According to ML-DFT (r2SCAN), AuGa$_2$PdZn$_2$Zr$_2$ (P$\bar{4}$m2) has a 633 nm reflectance of 51.3 %.

At the ML-DFT (r2SCAN) level, Au$_4$PdZr (I4/mmm) shows a 633 nm reflectance of 52.2 %.

According to ML-DFT (r2SCAN), AgBa$_2$Ni$_4$Sb$_3$ (P$\bar{4}$m2) has a 633 nm reflectance of 47.9 %.

At the ML-DFT (r2SCAN) level, Pd$_6$SiY$_2$Zn (R$\bar{3}$m) shows a 633 nm reflectance of 54.7 %.

According to ML-DFT (r2SCAN), Mg$_3$Ni$_2$Pd (P4/mmm) has a 633 nm reflectance of 61.7 %.

According to ML-DFT (r2SCAN), Cu$_2$GaInLa (P4/nmm) has a 633 nm reflectance of 58.2 %.

At the ML-DFT (r2SCAN) level, Al$_6$Fe$_8$Ga$_4$Nb (P$\bar{6}$) shows a 633 nm reflectance of 54.1 %.

According to ML-DFT (r2SCAN), Al$_4$MgO$_6$ (P4/mmm) has a 633 nm reflectance of 43.0 %.